Estimates from a network trained on simulations for possibly hypothetical materials (not calculations).

Al0.125Ga0.875As0.1875Sb0.8125–In0.75Ga0.25As0.8125Sb0.1875 heterointerface on a (001) InAs substrate by ML-HSE06+SOC (remark: this method failed a lab check) => hole barrier from the first layer into the second 0.30 eV